These calculated values have been blurred a little, so none is exact.

For a system consisting of diffusion of the Ni_Ru-V_Ru complex in Ru, the approximate DFT-r2SCAN E_bind of the vacancy-impurity complex (attractive if > 0) is about 0.20 eV.
Approximate DFT-HSE06 pair binding energy for F_O′ + Zr_Sc′ → (F_O–Zr_Sc)′′ (energy released on pairing) for a pair made of a fluorine dopant on an oxygen site and a zirconium dopant on a scandium site in cubic Sc2O3: -0.10 eV.
For the migration energy (Em) for three-dimensional transport of In migration by the interstitial mechanism in AlAs (F-43m, zinc-blende, charge +1), approximate DFT-HSE06 yields 0.49 eV.
The migration energy (Em) for three-dimensional transport obtained with approximate DFT-HSE06 for migration of the zirconium interstitial in fluorite-type CaF2 (Fm-3m, q = +2, unpaired electrons: 2) (remark: r2SCAN's barrier changed by -0.58 eV from the smaller supercell to the larger, so it may not be converged in the cell's size; The lowest form's or the saddle's largest moves, in the smaller cell and then in HSE06, add up to over 0.8 Å, so HSE06's value is less sure) is about 3.61 eV.
Next is B on Ga's site next to Be on Ga's site in wurtzite GaN (P63mc), where approximate DFT-HSE06 puts the pair binding energy for neutral pair from neutral constituents (energy released on pairing) at about 0.7 eV.
The value we adopt for the approximate DFT-HSE06 metastable (+1/0) donor level below the conduction band of a scandium dopant on a cerium site in ceria (CeO2) (Fm-3m) (remark: the host may rearrange around Sc_Ce(+1)) is about 2.8 eV.
Turning to the In0.1875Ga0.8125N/In0.3125Al0.6875N interface on a (0001) ZnO substrate (remark: this method failed a lab check: barrier for holes), the approximate HSE06 with spin–orbit coupling valence band lineup (In0.1875Ga0.8125N measured from In0.3125Al0.6875N) amounts to about 0.50 eV.
If you need the metastable (-1/-2) double acceptor level below the conduction band for a pair made of a sodium dopant on a cadmium site and a cadmium monovacancy in CdTe, approximate DFT-HSE06 gives -0.1 eV.
